crystal	space group	system	method	remark	defect formation energy at mid-gap [eV]
orthorhombic gadolinium scandate	Pnma	Gd_{Sc} defect, in the growth that favours it most	ML-r²SCAN with HSE06 band edges	further charges may be stable	0.65
HfO2	Pca21	Ta on Hf's site, in the growth that favours it most	ML-r²SCAN with HSE06 band edges	further charges may be stable	-0.38
Sr3Sc2Ga4SiGe2O18	P21/c	Mg on Ga's site, in the growth that favours it most	ML-r²SCAN with HSE06 band edges	further charges may be stable	0.61
InSiTe3	P-31m	interstitial H, in the growth that favours it most	ML-r²SCAN+rVV10 with HSE06 band edges	further charges may be stable	1.37
orthorhombic ordered Cd0.5Zn0.5S	Pna2_1	Li_{Zn} defect, in the growth that favours it most	ML-r²SCAN with HSE06 band edges	further charges may be stable	0.16
wurtzite-stannite Cu2CdSiSe4	-	Li_{Cd} defect, in the growth that favours it most	ML-r²SCAN with HSE06 band edges	further charges may be stable	-0.05
tetragonal ordered BeTe0.5Se0.5	I-42d	Li_{Be} defect, in the growth that favours it most	ML-r²SCAN+rVV10 with HSE06 band edges	further charges may be stable	0.30
BeSiP2	I-42d	Si on Be's site, in the growth that favours it most	ML-r²SCAN with HSE06 band edges	further charges may be stable	0.59